{"formula": "ScAu4Zn3", "sg": "Fmmm", "xc": "ML-r2SCAN", "RMS Fermi velocity [×10⁵ m/s]": 8}